# Learned estimates of DFT results for known or invented materials

ML-DFT (r2SCAN) run on Zr3Nb2Ag5Rh10 (P-1, triclinic) finished: formation energy = -0.47 eV/atom
ML-DFT (r2SCAN) run on Co3Si5 (P-3m1, trigonal) finished: formation energy = -0.38 eV/atom
ML-DFT (r2SCAN) run on Sr4Al6O12S (I-43m) finished: shear modulus = 32.4 GPa
ML-r²SCAN+rVV10 with HSE06 band edges run on In (101)/Sr2TiO4 (001) (K2NiF4 structure) interface finished: electron barrier = 0.29 eV